Estimated by a model fitted to DFT

We ran ML-predicted HSE06 on Be on Ga's site next to interstitial Ni in monoclinic Ga2O3 and found that its complex binding energy with E_F at mid-gap is 1.75 eV. We ran ML-predicted HSE06 on the Be_Ga substitutional defect paired with a single F atom replacing Sb at nearest-neighbour distance in zinc-blende GaSb [F-43m] (remark: shallow levels aren't counted) and found that its transition level below conduction band (+1/-1) is 0.3 eV. We ran ML-HSE06 on Ti on In's site next to a vacancy of P in zinc-blende InP [F-43m] (remark: shallow levels aren't counted) and found that its ε(+2/+1) above the valence band maximum is 0.49 eV. When the 1NN complex of a single As atom replacing O with a single Hf interstitial in polar orthorhombic HfO2 is calculated with ML-predicted HSE06, the binding energy (positive if they attract) (Fermi level at the conduction band's bottom) is 0.25 eV. We ran surrogate HSE06 on an extra, interstitial Mn atom beside Al substituting for B in bulk hexagonal BN (remark: shallow levels aren't counted) and found that its transition level above valence band (0/-1) is 4.53 eV. When Ag substituting for Si and the Bi-on-Si substitution side by side in diamond cubic Si [Fd-3m] is calculated with surrogate HSE06 (remark: shallow levels aren't counted), the ε(0/-1) referenced to the valence band edge is 0.74 eV. When the nearest-neighbour configuration of the H interstitial and the P_Zr substitutional defect in HfZrO4 [Pc] (an ordered alloy) is calculated with estimated HSE06 (remark: shallow levels aren't counted), the ε(+2/0) − E_V is 3.41 eV. When a fluorine atom at an interstitial site beside lithium replacing an indium atom in bixbyite In2O3 is calculated with ML-estimated HSE06 (remark: shallow levels aren't counted), the E(0/-1) − E_VBM is 1.13 eV. When interstitial Cu [+2] in wurtzite GaN is calculated with ML-predicted HSE06, the migration energy is 0.86 eV. When a single La atom replacing Al paired with substitutional C on the As site at nearest-neighbour distance in zinc-blende AlAs [F-43m] is calculated with ML-estimated HSE06, the pair binding energy (C_As(-1) + La_Al(0) → C_As–La_Al(-1)) is 0.4 eV. When a nearest-neighbor pair of gallium on the yttrium site and a Ca_Y substitution in bixbyite Y2O3 is calculated with ML-HSE06, the defect-pair binding energy for Ca_Y(0) + Ga_Y(+1) → Ca_Y–Ga_Y(+1) is 0.72 eV. When Na_Ta–V_Ta pair in WC-type TaN is calculated with ML-predicted r2SCAN, the migration barrier is 3.54 eV. We ran ML-predicted HSE06 on As_i with charge +1 in hafnon, HfSiO4 and found that its migration barrier is 0.73 eV. We ran ML-HSE06 on Se on Si's site next to interstitial Cr in 4H-SiC and found that its complex binding energy for total charge +2 is 0.41 eV. We ran estimated HSE06 on the 1NN complex of the Zr-on-Mg substitution with Zr at a site normally held by Mg in rock-salt MgO and found that its binding energy (positive if they attract) (Zr_Mg(0) + Zr_Mg(0) → Zr_Mg–Zr_Mg(0)) is 0.89 eV. When migration of the vanadium interstitial in α-quartz germania (singly positive) is calculated with surrogate r²SCAN, the migration barrier is 0.99 eV.